Machine-learning estimates, not calculations

ML-predicted r2SCAN+rVV10 run on Fd-3m LuIr2(110) on Pm-3m FeCo(110) finished: work of separation = 3.96 J/m²
ML-predicted r2SCAN+rVV10 run on PrNbO4(22-1) [C2/c] grown on Si(111) [Fd-3m] finished: work of separation = 1.73 J/m²
ML-predicted r2SCAN+rVV10 run on CoGe(110) [C2/m] grown on NiGe(001) [Pnma] finished: work of separation = 2.91 J/m²
ML-predicted r2SCAN+rVV10 run on Nb2C(201) [Pnma] grown on MgBe2N2(0001) [P-3m1] (remark: this method failed a lab check: work of separation) finished: work of separation = 2 J/m²
ML-predicted r2SCAN+rVV10 run on YSi2(11-20) [P6/mmm] grown on NbB2(0001) [P6/mmm] finished: work of separation = 3.47 J/m²
ML-predicted r2SCAN+rVV10 run on Pm-3m CsAu(100) on P-62m NaO(10-10) finished: work of separation = 0.79 J/m²
ML-predicted r2SCAN+rVV10 run on YN(100) [Fm-3m] grown on RbErO2(0001) [R-3m] finished: work of separation = 0.21 J/m²
ML-predicted r2SCAN+rVV10 run on Ir(111) on a W2C(101) substrate (remark: this method has passed no lab check, and failed one on pairs that react) finished: work of separation = 4.71 J/m²
ML-predicted r2SCAN+rVV10 run on Ni2In3(0001) [P-3m1] grown on KDyS2(10-11) [R-3m] (remark: this method failed a lab check: work of separation) finished: work of separation = 0.74 J/m²
ML-predicted r2SCAN+rVV10 run on Al(100) [Fm-3m] grown on NaYS2(10-14) [R-3m] (remark: this method failed a lab check: work of separation) finished: work of separation = 0.61 J/m²
ML-predicted r2SCAN+rVV10 run on Ru2Si(100) [Pnma] grown on Pb(100) [Fm-3m] finished: work of separation = 2.56 J/m²
ML-predicted r2SCAN+rVV10 run on Ti5Al2C3(0001) [R-3m] grown on Ni2In3(0001) [P-3m1] finished: work of separation = 3.17 J/m²
ML-predicted r2SCAN+rVV10 run on Co(100) [Fm-3m] grown on ZnSb(010) [Pbca] (remark: this method failed a lab check: work of separation) finished: work of separation = 2.29 J/m²
ML-predicted r2SCAN+rVV10 run on Ni2Si(001) [Pnma] grown on TiC(100) [Fm-3m] finished: work of separation = 3.05 J/m²
ML-predicted r2SCAN+rVV10 run on YRh2(111) [Fd-3m] grown on LaFeO3(110) [Pnma] (remark: this method failed a lab check: work of separation) finished: work of separation = 2.78 J/m²
ML-predicted r2SCAN+rVV10 run on InSe(0001) [P-6m2] grown on AgCuS(100) [Cmcm] finished: work of separation = 0.25 J/m²
ML-predicted r2SCAN+rVV10 run on Fe(110) on a TiB(210) substrate (remark: this method has passed no lab check, and failed one on pairs that react) finished: work of separation = 4.46 J/m²
ML-predicted r2SCAN+rVV10 run on Nb3Pt(111) [Pm-3n] grown on C(0001) [P6_3/mmc] finished: work of separation = 1.14 J/m²
ML-predicted r2SCAN+rVV10 run on Tc(10-11) [P6_3/mmc] grown on Y4C5(010) [Pbam] finished: work of separation = 4.08 J/m²
ML-predicted r2SCAN+rVV10 run on ZrN(100) [Fm-3m] grown on BiOF(001) [P4/nmm] (remark: this method failed a lab check: work of separation) finished: work of separation = 1.21 J/m²
ML-predicted r2SCAN+rVV10 run on MgO2H2(0001) [P-3m1] grown on NaCl(100) [Fm-3m] finished: work of separation = 0.28 J/m²
ML-predicted r2SCAN+rVV10 run on P63/mmc WS2(0001) on I-4 ZnAl2Se4(100) finished: work of separation = 0.18 J/m²
ML-predicted r2SCAN+rVV10 run on Rb2HgO2(001) [I4/mmm] grown on InP(100) [F-43m] finished: work of separation = 0.78 J/m²
ML-predicted r2SCAN+rVV10 run on NdOCl(001) [P4/nmm] grown on BaMg2Sb2(0001) [P-3m1] finished: work of separation = 0.38 J/m²
ML-predicted r2SCAN+rVV10 run on Pm-3m NdCd(100) on P-4m2 InGaSb2(100) [zincblende (110)] (remark: this method failed a lab check: work of separation) finished: work of separation = 2.05 J/m²
ML-predicted r2SCAN+rVV10 run on Zr3Si(100) [P4_2/n] grown on Co(100) [Fm-3m] finished: work of separation = 4.11 J/m²
ML-predicted r2SCAN+rVV10 run on I-42m Cu2CdGeSe4(001) on I4/mmm KrF2(112) finished: work of separation = 0.56 J/m²
ML-predicted r2SCAN+rVV10 run on Sb(0001) on a brookite-structured TiO2(110) substrate (remark: this method failed a lab check: a work of adhesion's change between two substrates) finished: work of separation = 0.34 J/m²
ML-predicted r2SCAN+rVV10 run on HfN(100) [Fm-3m] grown on TiSi(001) [Pnma] finished: work of separation = 2.46 J/m²
ML-predicted r2SCAN+rVV10 run on RbSmO2(10-14) [R-3m] grown on KMgF3(110) [Pm-3m] finished: work of separation = 0.61 J/m²
ML-predicted r2SCAN+rVV10 run on AuI(001) [P4_2/ncm] grown on Ag2BaGeS4(001) [I-42m] finished: work of separation = 0.24 J/m²
ML-predicted r2SCAN+rVV10 run on Ir2Si(010) [Pnma] grown on HfB12(110) [Fm-3m] finished: work of separation = 4.84 J/m²